# A fitted model's guesses for materials that may not exist

| Compound | Space group | System | Theory | Remark | Result |
|---|---|---|---|---|---|
| SrGeO3/KNb0.75Sb0.25O3 heterojunction, coherently strained to (001)-oriented SrTiO3 | - | - | an ML model of a dielectric-dependent hybrid + spin-orbit coupling | this method failed a lab check | conduction band offset ΔE_c (positive if lower in SrGeO3) 0.72 eV |
| LaH2–AlSb(001) interface | - | - | ML-DFT (r2SCAN) | - | energy per unit interface area -0.44 J/m^2 |
| CuMnSnTe4 | Imma, No. 74 | - | ML-DFT (r2SCAN) | without LO-TO splitting | highest Γ-point phonon frequency 201 cm-1 |
| cubic Rh(110) grown on orthorhombic FeP2(001) | - | - | ML-r2SCAN+rVV10 | this method failed a lab check | W_sep 4.39 J/m^2 |
| AgIn(SeO3)2 | P63/m | (0001) surface | ML-r2SCAN+rVV10 | - | E_vac − E_VBM 5.71 eV |
| MgSc6TiCo6Te | Cmcm | - | ML-DFT (r2SCAN) | - | shear modulus of elasticity 52 GPa |
| Mg4NbH8Rh5 | P63/mmc | - | ML-DFT (r2SCAN) | - | room-temperature resistivity 31.0 μΩ-cm |
| SiAsS3 | R-3, No. 148 | arsenic–sulfur anti-site defect pair, charge: 0 | ML-r2SCAN+rVV10 | - | site-exchange energy for two neighboring atoms 2.11 eV |